These calculated values have been blurred a little, so none is exact

SiC (P63mc), B_Si + V_Si complex with charge -2, 4H, unpaired electrons: 3 by approximate r2SCAN => hopping barrier for long-range diffusion (within the (0 0 1) plane) 3.15 eV
α-Al2O3 (R-3c), nearest-neighbor pair of Ga in place of one Al atom and a C_O substitution by approximate HSE06 => binding energy (positive if they attract) (C_O(+2) + Ga_Al(0) → C_O–Ga_Al(+2)) 0.33 eV
monoclinic HfO2 (P21/c), Nb on Hf's site next to Zr on Hf's site by approximate HSE06 => charge-conserving binding energy for Nb_Hf(-1) + Zr_Hf(0) → Nb_Hf–Zr_Hf(-1) 0.16 eV